These calculated values have been blurred a little, so none is exact

Crystal & Symmetry & System & Theory & Binding energy (positive if they attract) (Ca_Hf(-2) + Nb_Hf(-1) → Ca_Hf–Nb_Hf(-3)) [eV] \\
\hline
monoclinic hafnium oxide & P21/c, #14 & Ca_Hf–Nb_Hf center & approximate HSE06 & -0.49 \\